ML-r2SCAN with HSE06 band edges predicts that the TiNi/O-terminated diamond(100) interface (remark: this method failed a lab check) has an electron barrier of 2.90 eV. ML-DFT-r2SCAN gives Cd in Ni at 650 K a free energy of segregation to grain boundaries of -0.73 eV. ML-r2SCAN+rVV10 predicts that the (10-10) ordered CdTe0.75Se0.25 surface (space group No. 156) has a surface energy of 0.35 J/m2. ML-DFT-HSE06 predicts that NiSbAs (space group No. 61) has a predicted band gap of 0.00 eV.